Estimated by a model fitted to DFT

Crystal & Theory & Remark & Work of separation [J/m²] \\
\hline
fcc Cu (100)/C15 ZrW$_{2}$ (111) interface & ML-predicted r²SCAN+rVV10 & - & 4.1 \\
rhombohedral PtTe (0001)/orthorhombic YGe$_{3}$ (001) interface & ML-predicted r²SCAN+rVV10 & - & 1 \\
rhombohedral Zr$_{3}$O (10-11)/hexagonal Ti$_{2}$GaC (0001) interface & ML-predicted r²SCAN+rVV10 & - & 3 \\
Sb (0001) coating on YAlO$_{3}$ (010) & ML-predicted r²SCAN+rVV10 & this method failed a lab check: a work of adhesion's change between two substrates & 0.9 \\
cubic InSb (110)/cubic NaCl (110) interface & ML-predicted r²SCAN+rVV10 & - & 0.2 \\
trigonal PtSe$_{2}$ (0001)/cubic CdTe (110) interface & ML-predicted r²SCAN+rVV10 & this method failed a lab check: work of separation & 0.3 \\
Pm-3m SrTiO3(100) on P21/m ZrSe3(001) & ML-predicted r²SCAN+rVV10 & - & 0.5 \\
Tl(0001) on HfSi2(111) (C49 structure) & ML-predicted r²SCAN+rVV10 & this method has passed no lab check, and failed one on pairs that react & 1.2 \\
trigonal SrMg$_{2}$Bi$_{2}$ (10-11)/cubic C (111) interface & ML-predicted r²SCAN+rVV10 & - & 1.5 \\
tetragonal MoSi$_{2}$ (001)/tetragonal CrO$_{2}$ (110) interface & ML-predicted r²SCAN+rVV10 & - & 2.1 \\
chalcopyrite AgInTe$_{2}$ (001)/tetragonal SnO$_{2}$ (110) interface & ML-predicted r²SCAN+rVV10 & - & 1.1 \\
orthorhombic CrB (010)/fcc Cu (100) interface & ML-predicted r²SCAN+rVV10 & - & 3.6 \\
Pm-3m K3OI(110) on Fm-3m PbS(111) & ML-predicted r²SCAN+rVV10 & - & 0.9 \\
Co (0001) coating on NiSi (111) & ML-predicted r²SCAN+rVV10 & this method has passed no lab check, and failed one on pairs that react & 3.9 \\
cubic LaH$_{2}$ (111)/trigonal Hf$_{2}$N$_{2}$S (0001) interface & ML-predicted r²SCAN+rVV10 & this method failed a lab check: work of separation & 1.5 \\
trigonal V$_{6}$C$_{5}$ (0001)/rhombohedral InF$_{3}$ (0001) interface & ML-predicted r²SCAN+rVV10 & this method failed a lab check: work of separation & 1.5 \\
hexagonal AuSn (10-10)/rhombohedral Bi$_{3}$Se$_{4}$ (0001) interface & ML-predicted r²SCAN+rVV10 & - & 0.5 \\
Rh (111) coating on ReO$_{3}$ (110) & ML-predicted r²SCAN+rVV10 & this method has passed no lab check, and failed one on pairs that react & 0.9 \\
hexagonal MgB$_{2}$ (0001)/cubic TmMg (100) interface & ML-predicted r²SCAN+rVV10 & - & 4.6 \\
Fm-3m Ag(111) on Pnma TiSi(210) & ML-predicted r²SCAN+rVV10 & - & 2 \\
tetragonal TiAl$_{3}$ (001)/L21 Co$_{2}$MnAl (100) interface & ML-predicted r²SCAN+rVV10 & - & 5.1 \\
tetragonal NbAs (101)/orthorhombic TcP$_{3}$ (100) interface & ML-predicted r²SCAN+rVV10 & this method failed a lab check: work of separation & 2.2 \\
SiC (110) [F-43m]/M'-GdTaO$_{4}$ (010) interface & ML-predicted r²SCAN+rVV10 & - & 1.5 \\
delafossite PtCoO$_{2}$ (0001)/tetragonal CuInS$_{2}$ (101) interface & ML-predicted r²SCAN+rVV10 & this method failed a lab check: work of separation & 2.9 \\
orthorhombic ScSi (111)/cubic Ge (110) interface & ML-predicted r²SCAN+rVV10 & this method failed a lab check: work of separation & 1.9 \\
NiAl (110) coating on rutile-structured TiO$_{2}$ (110) & ML-predicted r²SCAN+rVV10 & this method failed a lab check: a work of adhesion's change between two substrates & 1.3 \\
Mo (110) coating on YF$_{3}$ (111) & ML-predicted r²SCAN+rVV10 & this method failed a lab check: a work of adhesion's change between two substrates & 0.8 \\
hexagonal Sm (0001)/cubic ZrMo$_{2}$ (110) interface & ML-predicted r²SCAN+rVV10 & - & 3.4 \\
γ-AgI (100)/rock-salt LiF (100) interface & ML-predicted r²SCAN+rVV10 & - & 0.2 \\
rhombohedral KErTe$_{2}$ (10-14)/rhombohedral GaBO$_{3}$ (10-11) interface & ML-predicted r²SCAN+rVV10 & - & 1 \\
W (110) coating on TiSi (110) & ML-predicted r²SCAN+rVV10 & this method has passed no lab check, and failed one on pairs that react & 3.9 \\
orthorhombic BaAg$_{2}$ (112)/cubic ZrO$_{2}$ (111) interface & ML-predicted r²SCAN+rVV10 & this method failed a lab check: work of separation & 1 \\